BaSe₃ in P4̄2₁m, tetragonal, 300 K by ML-r2SCAN+rVV10 → phonon frequency below which 90% of the heat is carried 82 cm⁻¹
AgCuSn₂S₄ (110) surface in Fmm2, orthorhombic by ML-r2SCAN meta-GGA → isotropic part of the surface stress tensor (positive for tension) 0.4 N/m